None of the values below was calculated or measured; each is a machine-learned estimate of what the named method would yield. Some random noise has been added.

Going by ML-estimated r²SCAN, the best-site segregation energy (interface minus semiconductor interior) for a substitutional magnesium atom in the interfacial region of a-CaO/Si(100) (remark: an idealized interface; a learned potential made the glass) should be -1.2 eV.
The short answer is that the ML-estimated r²SCAN interfacial dopant segregation energy for an extra silver atom between lattice sites at an interface site in the MoSi2/Ge(110) stack (remark: an idealized interface) is about -1.9 eV.
In this work, the dopant segregation energy (positive if the dopant prefers the semiconductor interior to every interface site) for tin substituting for Si at the interface of NbH2 (relaxed from COD 9009022) on Si(110) (remark: an idealized interface) at the ML-estimated r²SCAN level is -0.50 eV.
The ML-estimated r²SCAN functional places the dopant segregation energy (best interface site relative to the semiconductor interior, negative if the interface is preferred) for an interstitial zinc atom at the interface that Si(110) forms with YGe (remark: an idealized interface) at -2.3 eV.
For a system consisting of magnesium substituting for Si at the interface between HfGe and Si(111) (remark: an idealized interface), the ML-estimated r²SCAN segregation energy (final minus initial energy as the dopant leaves the semiconductor interior for the best interface site) is about -3.2 eV.
ML-estimated r²SCAN predicts the segregation energy per dopant atom for magnesium at a site normally held by Si in the interfacial region of Ag/SiGe(100) (remark: an idealized interface) to be -1.41 eV.
If ML-estimated r²SCAN is used for a substitutional zinc atom at an interface site in the Lu3Si5/Si(111) stack (remark: an idealized interface), the resulting interface segregation energy (referenced to the dopant inside the semiconductor, negative if the best interface site attracts it) is about -1.25 eV.
For one silver atom in an interstitial position at the boundary between Si(111) and a film of IrGe (MnP type) (remark: an idealized interface), the ML-estimated r²SCAN interfacial segregation energy (energy at the preferred interface site, taking the semiconductor interior as zero) is -2.2 eV.
Next is a substitutional gallium atom at the boundary between Si(100) and a film of a-Y2O3 (remark: an idealized interface; a learned potential made the glass), where ML-estimated r²SCAN puts the segregation energy (dopant energy at the best interface site minus that inside the semiconductor) at 0.0 eV.
Going by ML-estimated r²SCAN, the dopant segregation energy (positive if the dopant prefers the semiconductor interior to every interface site) for one oxygen atom in an interstitial position sitting between the CaGe2 film and the Si(111) surface (remark: an idealized interface) should be -2.5 eV.
Checked the ML-estimated r²SCAN segregation energy per dopant atom for Mo3Ge (A15) on Ge(110) with zinc at a site normally held by Ge at the interface (remark: an idealized interface) and got -1.3 eV.
The minimum segregation energy (interface minus semiconductor interior, at the most favourable site) that ML-estimated r²SCAN assigns to one hafnium atom in an interstitial position at the interface of a-Hf0.7Al0.3O1.59N0.18 on SiGe(100) (remark: an idealized interface; a learned potential made the glass) is about -5.23 eV.
What does ML-estimated r²SCAN give for the solute segregation energy (energy with the dopant at its preferred interface site less that with it in the semiconductor) of one carbon atom in place of a host Ge atom sitting between the NbSi2 film and the Ge(110) surface (remark: an idealized interface)? -1.37 eV.
Checked the ML-estimated r²SCAN segregation energy (negative when the best interface site is more stable than a site inside the semiconductor) for a single gold interstitial at an interface site in the Tl/SiGe(100) stack (remark: an idealized interface) and got -2.40 eV.
The ML-estimated r²SCAN prediction for the best-site segregation energy (interface minus semiconductor interior) of one cobalt atom in an interstitial position sitting between the Lu3Si5 film and the Si(111) surface (remark: an idealized interface) is about -1.6 eV.
